Learned estimates of DFT results for possibly hypothetical materials.

When Cu6SrO8 (space group #225) is calculated with ML-r2SCAN meta-GGA, the spin polarization ratio at the Fermi energy (absolute value) is 56.0 %.
We ran ML-r2SCAN meta-GGA on SnZr2ScC (space group #123) and found that its reflectivity at 633 nm is 41.8 %.